Machine-learning estimates, not calculations

At the surrogate HSE06 level, the Sb_Si-Na_i pair in 4H-SiC shows a reaction energy gain for Sb_Si(+1) + Na_i(+1) + 2 e⁻ → Sb_Si–Na_i(0) of 0.19 eV. According to ML-estimated HSE06, S on O's site next to interstitial Cr in m-ZrO2 has a complex binding energy for total charge +3 of 0.38 eV.